{"compound": "Zn2FeCuGeMo", "space_group": "Amm2", "system": "Zn and Cu on each other's sites, charge: 0", "method": "ML-r²SCAN", "formation energy of a pair of neighbouring anti-site defects [eV]": 0.15}
{"compound": "Al4GeO8", "space_group": "C2/m", "system": "aluminum–germanium anti-site defect pair, charge: 0", "method": "ML-r²SCAN", "formation energy of a pair of neighbouring anti-site defects [eV]": 0.36}
{"compound": "Y2Pd12P7", "space_group": "P-6", "system": "yttrium–palladium anti-site defect pair, charge: 0", "method": "ML-r²SCAN", "formation energy of a pair of neighbouring anti-site defects [eV]": 1.90}
{"compound": "Ho2ZnO4", "space_group": "Cmcm", "system": "holmium–zinc anti-site defect pair, charge: 0", "method": "ML-r²SCAN", "formation energy of a pair of neighbouring anti-site defects [eV]": 1.39}
{"compound": "SrYb2Cu2Bi2", "space_group": "P1", "system": "Cu and Bi on each other's sites, charge: 0", "method": "ML-r²SCAN", "formation energy of a pair of neighbouring anti-site defects [eV]": 1.71}
{"compound": "PdTaBO6", "space_group": "P2_1/c", "system": "tantalum–boron anti-site defect pair, charge: 0", "method": "ML-r²SCAN", "formation energy of a pair of neighbouring anti-site defects [eV]": 2.27}
{"compound": "Ta2VPd8", "space_group": "C2/m", "system": "vanadium–palladium anti-site defect pair, charge: 0", "method": "ML-r²SCAN", "formation energy of a pair of neighbouring anti-site defects [eV]": 0.60}
{"compound": "Mn2S3", "space_group": "P21/m", "system": "Mn and S on each other's sites, charge: 0", "method": "ML-r²SCAN", "formation energy of a pair of neighbouring anti-site defects [eV]": 3.69}